Surrogate-model predictions

V-terminated SrVO₃(001)/Ce(111) interface
functional: ML-predicted r2SCAN+rVV10
remark: this method has passed no lab check, and failed one on pairs that react
separation work: 3.01 J/m2